README: all listed values are machine-learned estimates of what the stated method would give and should not be cited as calculations or measurements. Some random noise has been added.

As for wurtzite BeO with a single Be vacancy sitting right next to the Sb-on-Be substitution, the pair binding energy (neutral charge states, negative if unbound) with estimated HSE06 comes out at 8.7 eV.
Method: estimated HSE06; property: binding energy; structure: a single Fe atom replacing Sc and one Hf atom in an interstitial position on neighbouring sites in Sc2O3 (Ia-3) (remark: all defects neutral); value: about 5.0 eV.
With the estimated HSE06 functional, the pairing energy (isolated neutral defects minus neutral pair, positive if bound) for the nearest-neighbour configuration of one Na atom in place of a host Zn atom and one F atom in an interstitial position in ZnTe (F-43m) works out to 1.4 eV.
Property: pairwise binding energy; system: Cd substituting for W in the first coordination shell of an adsorbed Ta atom in monolayer WSe2 (remark: all defects neutral); estimated HSE06 value: 5.0 eV.
If you need the complex binding energy (sum of the two neutral formation energies minus that of the neutral pair) for an interstitial W atom as a nearest neighbour of S at an interstitial site in In0.5Ga0.5As, with In and Ga in alternate (001) planes (the real alloy is mostly random), estimated HSE06 gives 0.7 eV.
The estimated HSE06 number for the pair binding energy (neutral charge states, negative if unbound) of a single Mn interstitial in the first coordination shell of substitutional Co on the Ge site in quartz-type GeO2 is 5.4 eV.
In this work, the complex binding energy (sum of the two neutral formation energies minus that of the neutral pair) for Pt at an interstitial site directly beside Te substituting for O in rutile GeO2 at the estimated HSE06 level is 1.1 eV.
The estimated HSE06 neutral complex binding energy for the nearest-neighbour configuration of the Na_i defect and substitutional B on the Zn site in zinc-blende ZnSe is 0.83 eV.
For reference, the estimated HSE06 defect-pair binding energy for F at an interstitial site and the Zn-on-Ca substitution side by side in fluorite CaF2 (remark: all defects neutral) is 0.9 eV.
If you need the neutral-pair binding energy for wurtzite GaN with one P atom in place of a host N atom sitting right next to the S_i defect, estimated HSE06 gives 0.6 eV.
Estimated HSE06 defect-pair binding energy for the 1NN complex of N at a site normally held by As with the Co interstitial in BAs (F-43m) (remark: all defects neutral): 1.8 eV.
According to estimated HSE06, the binding energy for Ru on the Y sublattice as a nearest neighbour of Zr at an interstitial site in Y2O3 (Ia-3) (remark: all defects neutral) equals 5.4 eV.
According to estimated HSE06, the defect-defect binding energy for a vacancy on the O sublattice paired with one vanadium atom in an interstitial position at nearest-neighbour distance in Sc2O3 (remark: all defects neutral) equals 1.2 eV.
Turning to N substituting for Se as a nearest neighbour of interstitial Cu in WSe2 (P63/mmc), the estimated HSE06 pair dissociation energy (energy needed to split the neutral pair into isolated neutral defects) amounts to 1.9 eV.
For the pair binding energy (energy of the isolated neutral defects minus that of the neutral pair) for an interstitial C atom paired with the B_i defect at nearest-neighbour distance in zinc-blende BAs, the estimated HSE06 value is about 2.65 eV.
